Estimates, from a fitted model

compound | ML-estimated C_44 [gigapascals]
Mn$_{0.7}$Re$_{0.3}$ 127
Rb$_{2}$Tl$_{7}$ 10.0
ClMn 17.3
Cd$_{0.3}$Mg$_{0.7}$Te 12.0
MnO$_{10}$Sb$_{2}$ScV 60
Mn$_{0.6}$Ni$_{0.4}$ 95
Y5Sr2Al4HO16 94
B$_{2}$Ni 123
KLiMoO$_{4}$ 15.9
Fe$_{0.1}$In$_{0.9}$ 20.7
Zn$_{0.74}$Fe$_{0.18}$Pd$_{0.008}$Mg$_{0.072}$Al$_{1.99}$O$_{4}$ 143
OSe 11.8
Re$_{0.85}$Pt$_{0.15}$ 187
IrCl2.27F0.6 15.8
GaNiRh$_{2}$Si 85
Br$_{6}$NiSe$_{2}$ 5.9
Fe0.12Cu0.88 79
Zr$_{0.83}$Cd$_{0.17}$O$_{2}$ 72
Cr$_{2}$K$_{3}$NaS$_{8}$ [P$\bar{3}$m1] 8.2
Ti$_{3}$Al$_{0.8}$Ga$_{0.2}$ [P6$_{3}$/mmc] 61
Na3LiCr2O8 22.1
S$_{0.95}$Te$_{0.05}$ 8.3
Na$_{0.95}$Ag$_{0.05}$F 24.8
Al2Tl3Hg3H15 8.2